ML estimates for possibly hypothetical materials (not calculations)

crystal  symmetry  functional  shear modulus [GPa]
Sr2TiWO6  Fm-3m, no. 225  ML-r²SCAN  96
C13H8Cl3CuP2O  Pc, no. 7  ML-r2SCAN+rVV10  5.4
Sr3Sc2S5Se  P4/mmm, no. 123  ML-r²SCAN  31.8
K3BiSe2S  P-1  ML-r2SCAN+rVV10  8.0